Estimates for ideal, clean interfaces

compound & functional & remark & result \\
\hline
I4/mmm Y2BiO2(001) on Pnma Sb2S3(101) & ML-r²SCAN+rVV10 & this method failed a lab check: work of separation & ideal work of separation (W_sep) 1.98 J/m2 \\
Ca (111) on a V3Si (110) substrate & ML-r²SCAN+rVV10 & - & ideal work of separation (W_sep) 2.21 J/m2 \\
Pnma Cr3C2(100) on F-43m GaAs(110) & ML-r²SCAN+rVV10 & this method failed a lab check: work of separation & ideal work of separation (W_sep) 2.59 J/m2 \\
Mo5Ge3 (100) on a MoP2 (010) substrate & ML-r²SCAN+rVV10 & - & ideal work of separation (W_sep) 1.97 J/m2 \\
C2/m Y2Si2O7(010) on F-43m AgI(110) & ML-r²SCAN+rVV10 & - & ideal work of separation (W_sep) 0.77 J/m2 \\
Fm-3m Au(111) on P42/mnm ZnF2(101) & ML-r²SCAN+rVV10 & this method failed a lab check: work of separation & ideal work of separation (W_sep) 0.48 J/m2 \\
KN3 (001) on a NaBr (100) substrate & ML-r²SCAN+rVV10 & - & ideal work of separation (W_sep) 0.32 J/m2 \\
Nb (110)/zircon-structured HfSiO4 (100) & ML-r²SCAN+rVV10 & this method failed a lab check: a work of adhesion's change between two substrates & separation work 1.52 J/m2 \\